Estimates for ideal, clean interfaces

Crystal & Theory & Remark & Result \\
\hline
rhombohedral CaCN₂(01-12) covered by α-Ga(111) & ML-estimated r2SCAN+rVV10 & this method failed a lab check: work of separation & separation work 0.61 J/m² \\
α-B₆O(01-12) covered by B2 HoRh(100) & ML-estimated r2SCAN+rVV10 & this method failed a lab check: work of separation & separation work 3.68 J/m² \\
orthorhombic BaSi₂O₅(100) covered by orthorhombic Ag₃AsS₄(010) & ML-estimated r2SCAN+rVV10 & - & separation work 0.28 J/m² \\
Ruddlesden-Popper Ba₂ZrS₄(001) covered by tetragonal BiOBr(001) & ML-estimated r2SCAN+rVV10 & - & separation work 0.28 J/m² \\
orthorhombic IrSi(101) covered by rock-salt TbTe(100) & ML-estimated r2SCAN+rVV10 & - & separation work 1.81 J/m² \\
P63/mmc Ti(10-10) on P21/m TaSe3(10-1) & ML-estimated r2SCAN+rVV10 & - & separation work 2.65 J/m² \\
F-43m ZnSe(110) on P4/nmm LaOCl(001) & ML-estimated r2SCAN+rVV10 & - & separation work 0.21 J/m² \\
P-6m2 ZrTe(10-10) on I4/mmm NbGa3(112) & ML-estimated r2SCAN+rVV10 & - & separation work 0.85 J/m² \\
Im-3m W(100) on P63/mmc Er(0001) & ML-estimated r2SCAN+rVV10 & - & separation work 4.05 J/m² \\
tetragonal TiSb₂(101) covered by B2 PrMg(100) & ML-estimated r2SCAN+rVV10 & - & separation work 2.35 J/m² \\
ε-Cu₁₅Si₄(110) covered by tetragonal Hf₂Ge(211) & ML-estimated r2SCAN+rVV10 & - & separation work 3.41 J/m² \\
δ-ZnCl₂(100) covered by fcc Au(111) & ML-estimated r2SCAN+rVV10 & this method failed a lab check: work of separation & separation work 0.72 J/m² \\
monoclinic Li₃TaO₄(001) covered by cubic RuAl(100) & ML-estimated r2SCAN+rVV10 & this method failed a lab check: work of separation & separation work 2.72 J/m² \\
Mg(0001) on a wurtzite-structured BeO(10−10) substrate & ML-estimated r2SCAN+rVV10 & this method failed a lab check: a work of adhesion's change between two substrates & ideal work of separation (W_sep) 0.39 J/m² \\
cubic HfO₂(111) covered by cubic MgAu(111) & ML-estimated r2SCAN+rVV10 & this method failed a lab check: work of separation & separation work 1.01 J/m² \\
Pm-3n Mo3Si(110) on Cmcm CrB(010) & ML-estimated r2SCAN+rVV10 & - & separation work 5.57 J/m² \\
cubic CoSi(100) covered by trigonal Ta₂C(0001) & ML-estimated r2SCAN+rVV10 & - & separation work 4.8 J/m² \\
Rh(111) on YTaO4(−111) (M′-fergusonite structure) & ML-estimated r2SCAN+rVV10 & this method failed a lab check: a work of adhesion's change between two substrates & ideal work of separation (W_sep) 1.17 J/m² \\
tetragonal Zr₂Ni(211) covered by γ′-Cu₃Al(021) & ML-estimated r2SCAN+rVV10 & - & separation work 3.58 J/m² \\
cubic Rb₂Se(111) covered by rock-salt LaBi(100) & ML-estimated r2SCAN+rVV10 & this method failed a lab check: work of separation & separation work 0.28 J/m² \\
orthorhombic FeP₂(101) covered by spinel ZnCr₂O₄(100) & ML-estimated r2SCAN+rVV10 & - & separation work 2.01 J/m² \\
monoclinic V₂O₅(001) covered by trigonal SrMg₂N₂(0001) & ML-estimated r2SCAN+rVV10 & - & separation work 1.33 J/m² \\
TiAl(101) on a W-terminated CuAl2-structured W₂B(001) substrate & ML-estimated r2SCAN+rVV10 & this method has passed no lab check, and failed one on pairs that react & ideal work of separation (W_sep) 5.01 J/m² \\
Fm-3m NiSi2(110) on R-3m PdCoO2(01-12) & ML-estimated r2SCAN+rVV10 & - & separation work 2.07 J/m² \\